tetragonal LaPdInGe₂ (space group I-4m2, No. 119) was studied in ML-r²SCAN, where its plasma energy equals 3.4 eV.
hexagonal YCo₆Ge₃Si (space group P-6m2, No. 187) was studied in ML-r²SCAN, where its plasma energy equals 1.9 eV.
Within ML-r²SCAN, orthorhombic Co₂NiSn₃ (space group Cmmm, No. 65) is found to have a plasma energy of 4.2 eV.
Within ML-r²SCAN, cubic HfRuPtGa (space group F-43m, No. 216) is found to have a plasma energy of 4.6 eV.
Within ML-r²SCAN, tetragonal Mn₃FeNiAu₃Se₁₂ (space group I4/mmm, No. 139) is found to have a plasma energy of 2.3 eV.
Within ML-r²SCAN, MoPd12Al3 (space group P4/mmm) is found to have a plasma energy of 2.9 eV.
monoclinic Ti₂V₃Zn₂Co₂ (space group Cm, No. 8) was studied in ML-r²SCAN, where its plasma energy equals 1.9 eV.
Within an ML model of the bands' velocities (r²SCAN, with PBEsol's spin-orbit correction), tetragonal Ca₂Si (space group I4/mcm, No. 140) is found to have a plasma energy ħω_p (r2SCAN) of 1.2 eV.